The numbers that follow are not calculations or measurements: all are machine-learned estimates of what the specified method would give. Some random noise has been added.

For one B atom adsorbed on the sheet and an added Ti atom on top of the layer side by side in monolayer MoSe2, the ML-estimated HSE06 association energy (energy released on pairing, with all species neutral) is 2.7 eV.
The film-substrate work of separation (including relaxation, with the impurity remaining on the surface where it is more stable) obtained with ML-estimated r2SCAN for Bi(0001) on Sc2O3(110) (bixbyite structure) with C at 0.62 monolayer coverage between them (remark: not checked against measurements) is 0.0 J/m2.
The entry for a pair of adjacent defects in monoclinic HfO2 comprising one Se atom in place of a host O atom and substitutional Co on the Hf site records the ML-estimated HSE06 defect-pair binding energy (all species neutral, positive for attraction) as about 1.91 eV.
The ML-estimated r2SCAN data give the interfacial segregation energy for an extra Li atom between lattice sites at the interface between Ti3Rh5 (relaxed from COD 1523696) and Si(110) (remark: an idealized interface) as -1.19 eV.
Applied to the Ir/Si(001) interface with interstitial Cl (remark: an idealized interface), ML-estimated r2SCAN gives the segregation energy (dopant energy at the best interface site minus that inside the semiconductor) as -4.4 eV.
The ML-estimated r2SCAN value of the energy of segregation (dopant at the optimal interface site minus dopant in the semiconductor) for the Fe_i defect at the plane of contact between Nb (bcc) and Ge(111) (remark: an idealized interface) is -2.9 eV.
We report the ML-estimated HSE06 binding energy for one Ag atom in place of a host Zr atom next to Mo substituting for Zr in ZrO2 (remark: all defects neutral) as 2.0 eV.
As for the Na interstitial adjacent to Sb substituting for O in litharge-type SnO, the defect binding energy (pair and separate parts all uncharged, positive means bound) with ML-estimated HSE06 comes out at 1.37 eV.
